Estimates for ideal, clean interfaces

At the ML-predicted r²SCAN+rVV10 level, NdZn(110) (Pm-3m) covered by Au(111) (Fm-3m) shows an ideal work of separation of 2.87 J m⁻².
According to ML-predicted r²SCAN+rVV10, TiS2(0001) (P-3m1) covered by ScAlN2(100) (Pmc21) [wurtzite (11-20)] has an ideal work of separation of 0.95 J m⁻².
At the ML-predicted r²SCAN+rVV10 level, Gd3BiO3(100) (C2/m) covered by MnGa(001) (P4/mmm) (remark: this method failed a lab check: work of separation) shows an ideal work of separation of 2.22 J m⁻².
At the ML-predicted r²SCAN+rVV10 level, HfS3(001) (P21/m) covered by Te(10-10) (P3121) shows an ideal work of separation of 0.26 J m⁻².
According to ML-predicted r²SCAN+rVV10, PaN(100) (Fm-3m) covered by LaPb3(111) (Pm-3m) has an ideal work of separation of 1.6 J m⁻².
According to ML-predicted r²SCAN+rVV10, Nb3Sn(100) (Pm-3n) covered by Nb3Au(100) (Pm-3n) has an ideal work of separation of 4.79 J m⁻².
At the ML-predicted r²SCAN+rVV10 level, In2O3(110) (Ia-3) covered by ScAlO3(100) (Pnma) shows an ideal work of separation of 2 J m⁻².
According to ML-predicted r²SCAN+rVV10, ThNi2(0001) (P6/mmm) covered by W2C(010) (Pbcn) has an ideal work of separation of 5.01 J m⁻².
According to ML-predicted r²SCAN+rVV10, P4/mmm TiAl(001) on Fm-3m NbN(100) has an ideal work of separation of 3.79 J m⁻².
According to ML-predicted r²SCAN+rVV10, Bi2O2Te(103) (I4/mmm) covered by Mo3B2(201) (P4/mbm) (remark: this method failed a lab check: work of separation) has an ideal work of separation of 1.96 J m⁻².
According to ML-predicted r²SCAN+rVV10, R-3m LiRhO2(10-14) on Pbam PbZrO3(001) has an ideal work of separation of 2.34 J m⁻².
At the ML-predicted r²SCAN+rVV10 level, HfRu(110) (Pm-3m) covered by Ti3Ge(110) (I-4) shows an ideal work of separation of 3.47 J m⁻².
According to ML-predicted r²SCAN+rVV10, Ga2O3(10-11) (R-3c) covered by Bi(0001) (R-3m) (remark: this method failed a lab check: work of separation) has an ideal work of separation of 0.58 J m⁻².
At the ML-predicted r²SCAN+rVV10 level, LaZn(111) (Pm-3m) covered by Mo2C(010) (Pbcn) shows an ideal work of separation of 3.42 J m⁻².
According to ML-predicted r²SCAN+rVV10, Fm-3m Co2FeAl(111) on P-3m1 AgScSe2(10-10) (remark: this method failed a lab check: work of separation) has an ideal work of separation of 2.26 J m⁻².
At the ML-predicted r²SCAN+rVV10 level, InP(111)A (F-43m) covered by Y5Ge3(0001) (P63/mcm) (remark: this method failed a lab check: work of separation) shows an ideal work of separation of 2.31 J m⁻².
According to ML-predicted r²SCAN+rVV10, Pd3P2S8(0001) (P-3m1) covered by BeS(111)B (F-43m) has an ideal work of separation of 0.81 J m⁻².
At the ML-predicted r²SCAN+rVV10 level, C2/m TaAs2(10-1) on I4/mmm Ba2ZrO4(110) (remark: this method failed a lab check: work of separation) shows an ideal work of separation of 0.8 J m⁻².
At the ML-predicted r²SCAN+rVV10 level, Li(100) (Im-3m) covered by MnIr(110) (P4/mmm) shows an ideal work of separation of 2.6 J m⁻².
According to ML-predicted r²SCAN+rVV10, Ca4Bi2O(001) (I4/mmm) covered by Hf2Si(001) (I4/mcm) (remark: this method failed a lab check: work of separation) has an ideal work of separation of 1.55 J m⁻².
At the ML-predicted r²SCAN+rVV10 level, Cu3Au(100) (Pm-3m) covered by LaGa2(10-12) (P6/mmm) shows an ideal work of separation of 2.64 J m⁻².
According to ML-predicted r²SCAN+rVV10, Pm-3m ScAl3(110) on Fm-3m Mg2Sn(111) (remark: this method failed a lab check: work of separation) has an ideal work of separation of 1.41 J m⁻².
At the ML-predicted r²SCAN+rVV10 level, CaGe2O5(010) (P-1) covered by Ba2NF(10-14) (R-3m) shows an ideal work of separation of 0.82 J m⁻².
According to ML-predicted r²SCAN+rVV10, TbZn(110) (Pm-3m) covered by Fe(110) (Im-3m) has an ideal work of separation of 3.37 J m⁻².